formula  space group  functional  remark  result
MnRe2NiF12  P-62m  ML-r2SCAN+U shifted to the HSE06 gap  -  Δn at 589 nm 0.035
Pt₂CuS  Cmcm, no. 63  ML-r2SCAN  -  formation energy per atom including spin-orbit coupling -0.16 eV atom⁻¹
BaMg₄Te₂S₄  C2/c, no. 15  ML-r2SCAN+rVV10 shifted to the HSE06 gap  -  Δn (long-wavelength limit) 0.251
Ce₃MgFe₂AgSn₅  R3m, no. 160  ML-r2SCAN  -  ħω_p (intraband, unscreened) 1.80 eV
iron-phosphorus-carbon amorphous alloy (81 at.% Fe, 14 at.% P and 5 at.% C)  -  ML-r2SCAN  a learned potential made the glass  average nearest-neighbor bond length 2.545 angstrom
Ag₂CdSnTe₄  I4̄, no. 82  ML-r2SCAN+rVV10 and r2SCAN  -  h⁺ polaron eff. mass 0.286 m_0
Zr6Zn2Au  P-62m  ML-r2SCAN  -  second-order elastic constant C11 167 GPa
Sr₂Mn₁₃Fe₇Au₁₈  R3̄m, no. 166  ML-r2SCAN  -  DOS(E_F) 0.475 per eV per atom
FrCuZrS₃  Cmcm, no. 63  ML-r2SCAN shifted to the HSE06 gap  -  photon energy at which the direct absorption coefficient reaches 1 μm⁻¹ 1.58 eV
TiCr₃Ge₂C₂  P3m1, no. 156  ML-r2SCAN  -  μ_0M_s 0.025 T
Ni₅AgZn₄  P4/mmm, no. 123  ML-r2SCAN  -  ε_2 at 0.5 eV excluding the intraband (Drude) term 46
Hf20V3Cu2As10  P-6m2  ML-r2SCAN  -  theoretical density 12.0 g/cm³